## Sr5CaZr2O10 (P-1, No. 2)
ML-r²SCAN and r²SCAN+rVV10 results
static dielectric constant κ: 20.1

## B6As (R-3m), O on As's site
ML-r²SCAN with HSE06 band edges results
remark: further charges may be stable
(+1/0) defect level above the top of the valence band: 0.78 eV

## cubic calcium(100)/rhombohedral RbLuO2(0001) interface
ML-r²SCAN+rVV10 results
remark: this method failed a lab check
work per unit area to separate the interface into two free surfaces: 0.16 J/m^2

## yttrium fluoroselenide (P4/nmm, No. 129), at a temperature of 300 K
ML-r2SCAN results
κ_lat without phonon-isotope scattering: 4.7 W m⁻¹ K⁻¹

## CrRu3Ir12(101) slab (Pnnm, No. 58)
ML-r2SCAN results
surface energy: 3.04 J/m^2

## CsSbTe2 (R-3m, No. 166)
ML-r²SCAN+rVV10, quasi-harmonic to first order results
average linear CTE at room temperature (r2SCAN): 22.9 10⁻⁶/K

## FeTiB2O6 (Cc, No. 9), iron–boron anti-site defect pair, charge: 0
ML-r²SCAN+U results
swap energy ΔE_swap for two nearby atoms: 1.73 eV

## aluminum monosulfide (P63/mmc, No. 194), S vacancy defect (VS)
ML-r²SCAN+rVV10 with HSE06 band edges results
remark: further charges may be stable
(0/-1) defect level above the top of the valence band: 1.94 eV

## K4BaSrF8 (I-42d, No. 122)
ML-r2SCAN results
remark: without LO-TO splitting
top zone-centre optical mode: 324 1/cm

## Ba3Te2S (Cc, No. 9), Ca substituting for Ba (CaBa)
ML-HSE06 results
remark: further charges may be stable
(+1/0) defect level above the top of the valence band: 0.01 eV

## cubic cobalt(100) on cubic carbon(110), fit 2
ML-r²SCAN+rVV10 with HSE06 band edges results
remark: this method failed a lab check
ΦBn: 4.34 eV

## Nb5Co2Pb2O16 (P-4m2, No. 115)
ML-r²SCAN+U results
formation energy: -2.46 eV atom⁻¹